Learned estimates of DFT results (not first-principles results).

Task: estimate the ML-r2SCAN, quasi-harmonic to first order result for Sr2TiTl2Ag2Te2S4 [P-1].
Answer: mean linear thermal expansion coefficient at 300 K from r2SCAN 20.5 ×10⁻⁶ K⁻¹

Task: estimate the ML-r2SCAN result for a neutral missing hafnium atom (v_Hf) in HfZn2 [I41/amd] (Hf-rich).
Answer: formation enthalpy 2.45 eV

Task: estimate the ML-r2SCAN result for crystalline Y on a ZrO2 substrate (remark: a learned potential made the glass).
Answer: work of separation with slabs frozen at the interface geometry 5.00 J/m^2

Q: What does ML-r2SCAN+rVV10 with HSE06 band edges give for the Bi (0001)/1L-BiOCl contact (remark: this method failed a lab check)?
A: The Φ_Bn is -0.16 eV.

Task: estimate the ML-r2SCAN result for Sr3Si4P6 [P21/m].
Answer: high-frequency relative permittivity 8.4

Task: estimate the ML-r2SCAN+rVV10 result for Si7H13O8N [P1].
Answer: ΔE_f -1.27 eV atom⁻¹

Task: estimate the ML-r2SCAN+rVV10 result for the Ru (10-11)/1L-BiOCl contact.
Answer: unrelaxed interfacial cleavage energy 0.64 J/m^2

Q: What does ML-r2SCAN give for Re in Al at 800 K?
A: The Gibbs energy of GB segregation is -0.29 eV.